Surrogate-model predictions

sapphire (alumina), chlorine–carbon complex (Cl_O–C_i)
functional: ML-predicted HSE06
binding energy ((Cl_O-C_i)⁺⁵ formed from Cl_O⁺¹ + C_i⁺⁴, > 0 is attractive): -1.29 eV

alpha-quartz SiO2 (P3221), B on Si's site next to Li on Si's site
functional: ML-predicted HSE06
binding energy ((B_Si-Li_Si)⁻² formed from B_Si⁻¹ + Li_Si⁻¹, > 0 is attractive): 0.43 eV

monoclinic gallium oxide, germanium–yttrium complex (Ge_Ga–Y_Ga)
functional: ML-predicted HSE06
binding energy (neutral defects, > 0 is attractive): 0.05 eV

wurtzite gallium nitride, hafnium–yttrium complex (Hf_Ga–Y_Ga)
functional: ML-estimated HSE06
binding energy (E_F = E_v + E_g/2, > 0 is attractive): 0.07 eV